amorphous Al47La37Si9Ti7 oxide / an ML model of a learned potential / density: 4.37 g/cm³
BaEr<sub>2</sub>S<sub>4</sub> (Pnma), temperature: 300 / ML-r2SCAN / mean lattice thermal conductivity with one isotope of each element at 300 K by the Boltzmann equation in r2SCAN: 3.5 W/(m K)
Au(110) on a Sr<sub>2</sub>PdO<sub>3</sub>(101) substrate / ML-r2SCAN+rVV10 with HSE06 band edges (remark: this method failed a lab check) / electron barrier: 0.86 eV
RuCrVF<sub>6</sub> (P312) / ML-r2SCAN+U / electron effective mass: 4.4 electron masses
CuCa<sub>3</sub>AlO<sub>5</sub> (11-20) (R3m) / ML-r2SCAN / ionization energy: 3.21 eV
Mo2C on Ge(001) / ML-r2SCAN / interface energy: 1.64 J/m²
Bi<sub>2</sub>Pd<sub>3</sub>Si<sub>5</sub> (Ibam), one palladium and one silicon atom with their lattice sites swapped, charge: 0 / ML-r2SCAN / energy to exchange two nearby atoms: 0.91 eV
amorphous Ni50Si33Hf17 oxide / ML-r2SCAN+rVV10 (remark: a learned potential made the glass) / formation energy: -2.65 eV/atom
Na<sub>3</sub>SbO<sub>3</sub> (I-43m), antimony-site tellurium / ML-r2SCAN with HSE06 band edges (remark: further charges may be stable) / transition level above valence band (+1/0): 2.84 eV
YAg<sub>5</sub>Zn<sub>2</sub> (Immm) / ML-r2SCAN / plasma frequency: 5.73 eV
Ca<sub>5</sub>Mg<sub>2</sub>Ga (Pbam) / ML-r2SCAN / plasma frequency: 2.64 eV
Y2MnGe3 (Pmm2), (010) surface / ML-r2SCAN / work function: 3.85 eV
N impurity in Mo at T = 450 K / ML-r2SCAN / free energy of segregation to grain boundaries: -2.22 eV
interface between NiBi<sub>2</sub> and AlP(001) / ML-r2SCAN / interface energy: 0.73 J/m²
Na2MgZnF6 (P21/c) / ML-r2SCAN (remark: without LO-TO splitting) / highest zone-center phonon: 533 cm⁻¹
IOF3 (P212121) / ML-r2SCAN+rVV10 / formation energy: -1.33 eV per atom
Y2Cu2Bi (P4/mbm) / ML-r2SCAN / predicted band gap: 0.00 eV
BaYNaSeS2 (Cmcm) / ML-HSE06 / predicted band gap: 2.71 eV
KBTe<sub>2</sub> (I-42d) / ML-HSE06+D3 / electronic permittivity: 6.04
Sb (R-3m), dilute Hf solute / ML-r2SCAN+rVV10 / heat of solution from its element: 0.71 eV
La<sub>2</sub>S<sub>2</sub>O<sub>9</sub> (100) (P-1), from the bulk band edges / ML-HSE06 / ionization energy: 8.63 eV
MgHfN<sub>2</sub> (101) (I4<sub>1</sub>/amd), from the bulk band edges / ML-r2SCAN / ionization energy: 4.15 eV
Hf<sub>2</sub>Ti<sub>5</sub> (0001) (R-3m) / ML-r2SCAN / surface energy: 1.96 J/m²
Zn<sub>2</sub>As<sub>2</sub>O<sub>7</sub> (C2/m) / ML-r2SCAN+rVV10 / formation energy: -1.49 eV per atom